# A fitted model's guesses for materials that may not exist (not first-principles results)

YAuGa (001) [Pnma] by ML-r²SCAN -> work function φ 3.65 eV
Ag3TaS4 [P-43m] by ML-r2SCAN+rVV10 -> shear modulus μ 11.0 GPa
VCoPt2 [P2/m] by ML-r²SCAN -> shear modulus μ 110 GPa
Pd4Au4Sn [I4/mmm] by ML-r²SCAN -> plasma frequency 5.88 eV
Nb4VB6 [Cmmm] by ML-r²SCAN -> enthalpy of formation -0.86 eV atom⁻¹
Sr2BeN2 [I4/mmm], neutral Be vacancy, beryllium-rich environment by ML-r²SCAN -> formation enthalpy 4.12 eV
CaMnZnP2 [P3m1] by ML-HSE06 -> electronic contribution to the dielectric constant 9.0
Sc2VMoO6 [R3] by ML-r2SCAN+U -> hole effective mass mh* 13.3 m0
ZrSe2 monolayer/As(0001) by ML-r2SCAN+rVV10 -> work of adhesion W_adh for rigid separation 0.30 J/m²
Ba2Al3Ge2 [C2/m] by ML-r²SCAN -> estimated bandgap 0.00 eV
non-crystalline tantalum-silicon-antimony-tellurium (45 at.% Ta, 15 at.% Si, 10 at.% Sb and 30 at.% Te) by ML-r2SCAN+rVV10 (remark: a learned potential made the glass) -> Young's modulus E 65 GPa
Na8SnAs4 [Fd-3m] by ML-r2SCAN and r2SCAN+rVV10 -> electronic contribution to the dielectric constant 6.40
BaInAl3 [I4mm] by ML-r²SCAN -> shear modulus μ 36.0 GPa
Rb3LaY2Lu3Sb3O18 [Pnma] by ML-r²SCAN (remark: without LO-TO splitting) -> highest Γ-point phonon frequency 763 cm⁻¹
Ba4Hf3AlCu4Ir4 [Pm] by ML-r²SCAN -> estimated bandgap 0.00 eV
Hg3CdGa2Te2Cl6 [P-1] by ML-HSEsol -> electronic contribution to the dielectric constant 4.87